| formula | symmetry | theory | imaginary dielectric function ε_2 (interband only) at 1 eV |
|---|---|---|---|
| FeCoLa₆Sr₂ | P1, no. 1 | ML-r²SCAN | 34.9 |
| Mg₁₀FeTeRh₁₂ | P4/mmm, no. 123 | ML-r²SCAN | 32.2 |